Crystal, Space group, Method, Result
Te12H10O2, P21/c, ML-r²SCAN+rVV10 shifted to the HSE06 gap, Abbe's number 5.77
AlNi4Ti5, P4/mmm, ML-r2SCAN, reflectance dip wavelength 609 nm
Rh6Pd6Ag5Al5Y2, P3m1, ML-r2SCAN, C33 214 GPa
Bi14Ga2Ca7Ba15Sb2, P-1, ML-r²SCAN+rVV10, D_calc 5.90 g cm⁻³